Estimates for ideal, clean interfaces

ML-predicted r2SCAN+rVV10 run on YRh2(110)/Sn(101) junction finished: work of separation = 3.12 J/m²
ML-predicted r2SCAN+rVV10 run on TbZn(110)/InTaO4(010) junction (remark: this method failed a lab check: work of separation) finished: work of separation = 2.32 J/m²
ML-predicted r2SCAN+rVV10 run on Fm-3m NbN(100) on R-3m Ca2PI(0001) (remark: this method failed a lab check: work of separation) finished: work of separation = 0.36 J/m²
ML-predicted r2SCAN+rVV10 run on Cu2CdSnS4(001)/Sb2S3(101) junction finished: work of separation = 0.3 J/m²
ML-predicted r2SCAN+rVV10 run on P-4m2 AlInP2(100) [zincblende (110)] on I4/mmm Bi2O2Se(103) finished: work of separation = 0.97 J/m²
ML-predicted r2SCAN+rVV10 run on Cr3C(010)/TcP3(100) junction (remark: this method failed a lab check: work of separation) finished: work of separation = 4.56 J/m²
ML-predicted r2SCAN+rVV10 run on Si(111)/Na2Te(111) junction finished: work of separation = 0.64 J/m²
ML-predicted r2SCAN+rVV10 run on FeNi3(110)/Co2Si(100) junction finished: work of separation = 5.29 J/m²
ML-predicted r2SCAN+rVV10 run on Na(100)/LaN(100) junction (remark: this method failed a lab check: work of separation) finished: work of separation = 0.4 J/m²
ML-predicted r2SCAN+rVV10 run on SrSnO3(010)/NaYS2(10-14) junction finished: work of separation = 2.04 J/m²
ML-predicted r2SCAN+rVV10 run on film of Ce(111) on rutile-structured TiO2(101) (remark: this method failed a lab check: a work of adhesion's change between two substrates) finished: work of separation = 2.79 J/m²
ML-predicted r2SCAN+rVV10 run on Zr2Se(110)/YAg(110) junction finished: work of separation = 2.17 J/m²